# ML estimates (not first-principles results)

1. ZrCu$_{5}$ on ZnO(000$\bar{1}$): ML-r²SCAN with HSE06 band edges (remark: this method failed a lab check) hole barrier 2.43 eV
2. BePd on AlGaN2(10-10): ML-r²SCAN with HSE06 band edges (remark: this method failed a lab check) hole barrier 2.27 eV
3. Rh2P on H-terminated diamond(001): ML-r²SCAN with HSE06 band edges (remark: this method failed a lab check) hole barrier 0.42 eV
4. Zr$_{3}$Cu$_{4}$Si$_{2}$ on CdSe(10$\bar{1}$0): ML-r²SCAN with HSE06 band edges (remark: this method failed a lab check) hole barrier 1.60 eV
5. YGa$_{2}$ on Si(110), with Pd segregated at the interface: ML-r²SCAN with HSE06 band edges (remark: this method failed a lab check) hole barrier 0.60 eV
6. FePt on AlGaN2(10-10): ML-r²SCAN with HSE06 band edges (remark: this method failed a lab check) hole barrier 2.10 eV
7. Pd$_{2}$Ga on Si(111), with Ga segregated at the interface: ML-r²SCAN with HSE06 band edges (remark: this method failed a lab check) hole barrier 0.46 eV
8. ZrB$_{2}$ on N-terminated diamond(110): ML-r²SCAN with HSE06 band edges (remark: this method failed a lab check) hole barrier 2.69 eV
9. CaSi$_{2}$ on GaN(10$\bar{1}$0): ML-r²SCAN with HSE06 band edges (remark: this method failed a lab check) hole barrier 2.52 eV
10. Zr$_{3}$Ir on Si(100), with As segregated at the interface: ML-r²SCAN with HSE06 band edges (remark: this method failed a lab check) hole barrier 0.88 eV
11. YC$_{2}$ on c-BN(001): ML-r²SCAN with HSE06 band edges (remark: this method failed a lab check) hole barrier 2.64 eV
12. TiIr on AlSb(001): ML-r²SCAN with HSE06 band edges (remark: this method failed a lab check) hole barrier 0.60 eV
13. LaPb3 on 6H-SiC(000-1): ML-r²SCAN with HSE06 band edges (remark: this method failed a lab check) hole barrier 0.95 eV
14. NiP on AlAs(001): ML-r²SCAN with HSE06 band edges (remark: this method failed a lab check) hole barrier 1.06 eV
15. V$_{3}$Sb on H-terminated diamond(111): ML-r²SCAN with HSE06 band edges (remark: this method failed a lab check) hole barrier 0.44 eV
16. TiAl2 on AlSb(001): ML-r²SCAN with HSE06 band edges (remark: this method failed a lab check) hole barrier 0.63 eV